## Cs2RbInCl6 (P-1)
ML-r2SCAN results
non-SOC r2SCAN band gap: 4.52 eV

## Mg15ZnO16 (P2/c)
ML-r2SCAN results
non-SOC r2SCAN band gap: 5.08 eV

## K3SiSe3 (C2/c)
ML-r2SCAN results
non-SOC r2SCAN band gap: 3.00 eV

## SrZnO2 (Cmcm)
ML-r2SCAN results
non-SOC r2SCAN band gap: 2.46 eV

## TlSbP2S6 (P2)
ML-r2SCAN results
non-SOC r2SCAN band gap: 2.15 eV

## Ag2SiF6 (P-3m1)
ML-r2SCAN results
non-SOC r2SCAN band gap: 3.27 eV

## LiBiIn4S8 (R3m)
ML-r2SCAN results
non-SOC r2SCAN band gap: 0.60 eV

## La3BiSe6 (Cmc21)
ML-r2SCAN results
non-SOC r2SCAN band gap: 1.65 eV

## KClF4 (C2/c)
ML-r2SCAN results
non-SOC r2SCAN band gap: 4.07 eV

## NH4TiOCl3 (Pma2)
ML-r2SCAN results
non-SOC r2SCAN band gap: 2.66 eV

## NTe (C2)
ML-r2SCAN results
non-SOC r2SCAN band gap: 0.73 eV

## K2Hg3Sn2S8 (Aea2)
ML-r2SCAN results
non-SOC r2SCAN band gap: 1.88 eV

## Ba6Sr9B5As5O15 (P-1)
ML-r2SCAN results
non-SOC r2SCAN band gap: 1.91 eV

## MgZnS2 (I-42d)
ML-r2SCAN results
non-SOC r2SCAN band gap: 3.41 eV

## Rb5DyO4 (Pbca)
ML-r2SCAN results
remark: 4f levels left out
non-SOC r2SCAN band gap: 2.30 eV

## K2MgGeBr6 (R3)
ML-r2SCAN results
non-SOC r2SCAN band gap: 3.20 eV